crystal & space group & case & theory & remark & result \\
\hline
tetragonal Al3Ca2LaO12Zr2 & I41/acd, no. 142 & - & ML-r2SCAN+rVV10 & - & bulk modulus 161 GPa \\
tetragonal Hf16N6O10Y & I4/mmm, no. 139 & - & ML-DFT-r2SCAN & - & bulk resistivity at room temperature 43.3 μΩ·cm \\
(310) tetragonal O4PTh surface & I41/amd, no. 141 & - & ML-DFT-r2SCAN & - & specific surface energy 0.82 J m⁻² \\
tetragonal C2Co & I4/mmm, no. 139 & - & ML-r2SCAN, quasi-harmonic to first order & - & average linear CTE at 300 K (r2SCAN) 7.6 10⁻⁶/K \\
orthorhombic O8Sn3Ti & Immm, no. 71 & Al dopant on a Ti site (AlTi), defect formation energy minimized over growth conditions & ML-r2SCAN with HSE06 band edges & further charges may be stable & formation energy with the Fermi level at midgap 0.52 eV \\
cubic Ba2Ge2S9SnSr & Pm-3m, no. 221 & - & ML-HSE06, on the structure from r2SCAN & - & optical dielectric constant ε∞ calculated with HSE06 5.55 \\
(110) tetragonal Ga12O20Si surface & I-4, no. 82 & - & ML-DFT-r2SCAN & - & ionization potential 7.47 eV \\
C4H12N2O8P2Zn2 & P-1 & - & ML-r2SCAN+rVV10 & - & electron band mass 0.81 mₑ \\
Pu(P2S6)2 & I41/a & (001) surface, from the bulk band edges & ML-DFT-HSE06 & - & ionization potential 7.02 eV \\
triclinic K6P8S9Se6Ti3 & P-1, no. 2 & Rh dopant on a Ti site (RhTi), defect formation energy minimized over growth conditions & ML-r2SCAN+rVV10 with HSE06 band edges & further charges may be stable & formation energy with the Fermi level at midgap 1.46 eV \\
hexagonal Al3PtSc2 & P63/mmc, no. 194 & - & ML-DFT-r2SCAN & - & G-modulus 83 GPa \\
monolayer Bi2Te3 on Nb(110) & - & - & ML-r2SCAN+rVV10 & - & unrelaxed W_sep 3.55 J m⁻² \\
trigonal MgPt2W & P312, no. 149 & - & ML-DFT-r2SCAN & - & G-modulus 96 GPa \\
Tl(0001) on TiSi(110) (FeB structure) & - & - & ML-r2SCAN+rVV10 & this method failed a lab check & work of separation (WoS) 1.17 J m⁻² \\
hexagonal Ta2AlC(0001)/cubic HfB12(111) & - & - & ML-r2SCAN+rVV10 & this method failed a lab check & work of interfacial separation 6.96 J m⁻² \\
(101) tetragonal Ca2Mn surface & I4/mmm, no. 139 & - & ML-DFT-r2SCAN & - & specific surface energy 0.59 J m⁻² \\
(210) cubic Hf3In2N surface & P4132, no. 213 & - & ML-DFT-r2SCAN & - & E_vac − EF 3.81 eV \\
Hg0.25Cd0.5625Mg0.1875S/Al0.0625Ga0.9375As heterojunction on GaAs(110) & - & - & ML-HSE06 + SOC & this method failed a lab check & valence band offset ΔEv (positive if lower in the second layer) -1.22 eV \\
monoclinic Mg2Nb2NiO8 & C2/c, no. 15 & - & ML-r2SCAN+U, with HSE06's ε∞ & - & total (electronic + ionic) dielectric constant 15.4 \\
Nb2O5(110) (B-type pentoxide type)–Ba(110) interface & - & - & ML-r2SCAN+rVV10 & this method failed a lab check & work of separation (WoS) 2.20 J m⁻² \\
P63/mmc Mg(10-10) on I4/mmm TiAl3(001) & - & - & ML-r2SCAN+rVV10 & this method failed a lab check & work of interfacial separation 2.12 J m⁻² \\
(001) tetragonal Zn6Zr7 surface & I4/mmm, no. 139 & - & ML-RPBE & - & adsorption energy of atomic hydrogen at the GGA-RPBE level -0.69 eV \\
(100) monoclinic Bi2La2OSiSn surface & C2/m, no. 12 & - & an ML model of the study of adsorption in HSE06+D4 (starting from r2SCAN's structures) & - & HSE06-D4 Ead of H -0.20 eV \\
ScCo in contact with GaN(0001) & - & - & ML-r2SCAN with HSE06 band edges & this method failed a lab check & n-SBH 0.69 eV \\